Machine-learning estimates, not calculations

Compound & Symmetry & System & Functional & Result \\
\hline
GaSb & - & Au(i)^+1, zinc-blende & ML-estimated r2SCAN & migration energy 0.37 eV \\
SiC & P63mc & Re migration by the vacancy mechanism, 4H, on Si's site, paired with a vacancy of Si, charge -2 & ML-predicted r2SCAN & activation energy for migration 3.44 eV \\
AlN & P63mc & migration of interstitial Sr, wurtzite, charge +2 & ML-predicted r2SCAN & diffusion barrier 1.27 eV \\
GaP & F-43m & migration of interstitial tin, zinc-blende, charge 0 & ML-estimated r2SCAN & diffusion barrier 0.89 eV \\